Estimated by a model fitted to DFT

Within ML-predicted r²SCAN+rVV10, LaRh2(110) [Fd-3m] with a LuIr2(110) [Fd-3m] overlayer is found to have an ideal work of separation of 4.79 J/m^2. K(110) on HfSi(210) (FeB structure) was studied in ML-predicted r²SCAN+rVV10 (remark: this method has passed no lab check, and failed one on pairs that react), where its ideal work of separation equals 0.85 J/m^2. Within ML-predicted r²SCAN+rVV10, Mo3Ge(110) [Pm-3n] with a ThNi2(10-11) [P6/mmm] overlayer is found to have an ideal work of separation of 3.89 J/m^2. Within ML-predicted r²SCAN+rVV10, P6222 TaGe2(10-10) on Pm-3m PrCd(110) is found to have an ideal work of separation of 2.52 J/m^2. Within ML-predicted r²SCAN+rVV10, LaCuO3(01-12) [R-3c] with a PrPt2(100) [Fd-3m] overlayer is found to have an ideal work of separation of 5.64 J/m^2. Within ML-predicted r²SCAN+rVV10, Pd4Se(100) [P-421c] with a NbN(10-12) [P-6m2] overlayer is found to have an ideal work of separation of 4.43 J/m^2. Within ML-predicted r²SCAN+rVV10, Bi2GeO5(100) [Cmc21] with a MnAs(10-10) [P63/mmc] overlayer (remark: this method failed a lab check: work of separation) is found to have an ideal work of separation of 1.31 J/m^2. Within ML-predicted r²SCAN+rVV10, NdPt2(110) [Fd-3m] with a Pb(110) [Fm-3m] overlayer is found to have an ideal work of separation of 1.96 J/m^2. Within ML-predicted r²SCAN+rVV10, NbPd3(112) [I4/mmm] with a MoSi2(001) [I4/mmm] overlayer is found to have an ideal work of separation of 3.87 J/m^2. ThP(100) [Fm-3m] with a CuTe(001) [Pmmn] overlayer was studied in ML-predicted r²SCAN+rVV10, where its ideal work of separation equals 1 J/m^2. Within ML-predicted r²SCAN+rVV10, Pm-3m MgAu(111) on Fm-3m Co2FeAl(110) is found to have an ideal work of separation of 2.62 J/m^2. Within ML-predicted r²SCAN+rVV10, UO2F2(0001) [R-3m] with an Al2O3(0001) [R-3c] overlayer is found to have an ideal work of separation of 0.54 J/m^2. Within ML-predicted r²SCAN+rVV10, the Bi(0001)/TiO2-terminated BaTiO3(001) interface (remark: this method failed a lab check: a work of adhesion's change between two substrates) is found to have an ideal work of separation of 0.48 J/m^2. Within ML-predicted r²SCAN+rVV10, Hf3Te2(001) [I4/mmm] with a LuS(100) [Fm-3m] overlayer is found to have an ideal work of separation of 0.82 J/m^2. Within ML-predicted r²SCAN+rVV10, VH2(111) [Fm-3m] with a Nb3Sn(110) [Pm-3n] overlayer is found to have an ideal work of separation of 3.35 J/m^2. Within ML-predicted r²SCAN+rVV10, I4/mmm NbGa3(001) on Pa-3 PtAs2(100) (remark: this method failed a lab check: work of separation) is found to have an ideal work of separation of 2.28 J/m^2. Within ML-predicted r²SCAN+rVV10, P63/mcm Zr5Si3(0001) on P63/mmc Mg(0001) is found to have an ideal work of separation of 2.08 J/m^2. Within ML-predicted r²SCAN+rVV10, Lu2WO6(100) [P2/c] with a Fe3Al2Si4(010) [Cmcm] overlayer (remark: this method failed a lab check: work of separation) is found to have an ideal work of separation of 1.35 J/m^2. Hf3Al3C5(0001) [P63/mmc] with a Sr(10-10) [P63/mmc] overlayer was studied in ML-predicted r²SCAN+rVV10, where its ideal work of separation equals 1.59 J/m^2. Within ML-predicted r²SCAN+rVV10, VFeSb(100) [F-43m] with a CrN(100) [Fm-3m] overlayer is found to have an ideal work of separation of 1.88 J/m^2. Ta2Si(101) [I4/mcm] with a Ru(10-10) [P63/mmc] overlayer was studied in ML-predicted r²SCAN+rVV10, where its ideal work of separation equals 5.22 J/m^2. Within ML-predicted r²SCAN+rVV10, RuGa2(010) [Fddd] with a Th(100) [Fm-3m] overlayer (remark: this method failed a lab check: work of separation) is found to have an ideal work of separation of 3.05 J/m^2. Within ML-predicted r²SCAN+rVV10, TaSi2(0001) [P6422] with an YCu5(0001) [P6/mmm] overlayer is found to have an ideal work of separation of 4.37 J/m^2. Within ML-predicted r²SCAN+rVV10, BaZnO2(10-10) [P3121] with a ZnF2(101) [P42/mnm] overlayer is found to have an ideal work of separation of 1.28 J/m^2.